Learned estimates of DFT results for materials that may not exist (not calculations).

1. Lu2Si9Ni3Ir3Pt (space group Pmm2): ML-DFT-r2SCAN (remark: probably metallic, and in good metals electrons carry most of the heat) glass limit of κ_lat 1.1 W/(m K)
2. BiPtAl4Si2 (space group R-3m): ML-DFT-r2SCAN (remark: probably metallic, and in good metals electrons carry most of the heat) glass limit of κ_lat 0.75 W/(m K)
3. MgPbF6 (space group No. 167): ML-DFT-r2SCAN glass limit of κ_lat 0.83 W/(m K)
4. BaCoSe2O6 (space group No. 14): ML-DFT-r2SCAN glass limit of κ_lat 0.74 W/(m K)
5. LaSc2Ni2GeIn3 (space group No. 38): ML-DFT-r2SCAN (remark: probably metallic, and in good metals electrons carry most of the heat) glass limit of κ_lat 0.71 W/(m K)
6. CuLa3GeTe7 (space group No. 173): ML-r2SCAN+rVV10 glass limit of κ_lat 0.41 W/(m K)
7. Zn9Cr2Cu12B (space group C2/m): ML-DFT-r2SCAN (remark: probably metallic, and in good metals electrons carry most of the heat) glass limit of κ_lat 1.0 W/(m K)
8. Pt2Pd3Ni (space group No. 12): ML-DFT-r2SCAN (remark: probably metallic, and in good metals electrons carry most of the heat) glass limit of κ_lat 0.8 W/(m K)
9. LuCrSb (space group No. 107): ML-DFT-r2SCAN (remark: probably metallic, and in good metals electrons carry most of the heat) glass limit of κ_lat 0.59 W/(m K)
10. Pt5PdSc3 (space group No. 189): ML-DFT-r2SCAN (remark: probably metallic, and in good metals electrons carry most of the heat) glass limit of κ_lat 0.69 W/(m K)
11. Y6Po2SeS3 (space group No. 12): ML-DFT-r2SCAN (remark: probably metallic, and in good metals electrons carry most of the heat) glass limit of κ_lat 0.63 W/(m K)
12. Ag4LaSb2 (space group No. 65): ML-DFT-r2SCAN (remark: probably metallic, and in good metals electrons carry most of the heat) glass limit of κ_lat 0.45 W/(m K)
13. Rh2MoB4 (space group No. 71): ML-DFT-r2SCAN (remark: probably metallic, and in good metals electrons carry most of the heat) glass limit of κ_lat 2.0 W/(m K)
14. Ba2Pd3P (space group Pmm2): ML-DFT-r2SCAN (remark: probably metallic, and in good metals electrons carry most of the heat) glass limit of κ_lat 0.47 W/(m K)
15. Cr6Cu5As10Pd4 (space group No. 141): ML-r2SCAN+rVV10 (remark: probably metallic, and in good metals electrons carry most of the heat) glass limit of κ_lat 0.82 W/(m K)
16. TiZr3Am4O14 (space group No. 166): ML-DFT-r2SCAN glass limit of κ_lat 1.3 W/(m K)